Machine-learning estimates, not calculations

formula, space group, system, theory, remark, transition level above valence band (+2/+1) [eV]
o-HfO2, "Pca21, orthorhombic", Sr dopant on a Hf site adjacent to interstitial Fe, ML-HSE06 hybrid DFT, shallow levels aren't counted, 1.31